Machine-learning estimates, not calculations

{"formula": "polar orthorhombic hafnium(IV) oxide", "sg": "No. 29", "case": "Ba substituting for Hf neighboring Co at an interstitial site", "xc": "surrogate HSE06", "binding energy of the complex (Ba_Hf⁰ + Coᵢ³⁺ -> (Ba_Hf–Coᵢ)³⁺, positive means attraction) [eV]": 0.45}
{"formula": "3C-carborundum", "case": "B substituting for C neighboring O substituting for Si", "xc": "estimated HSE06", "binding energy of the complex (Fermi level in the middle of the gap, positive means attraction) [eV]": 2.54}